Estimated by a model fitted to DFT

- ferroelectric orthorhombic HfO2, Mn atom at an interstitial site beside substitutional W on the Hf sublattice: ML-predicted HSE06 (remark: shallow levels aren't counted) +2/+1 charge-state transition energy above the VBM 3.19 eV